Estimated by a model fitted to DFT

Task: estimate the ML-r²SCAN+rVV10 result for cubic NbO(100) on a monoclinic TiO(201) substrate.
Answer: work of separation 3.04 J/m²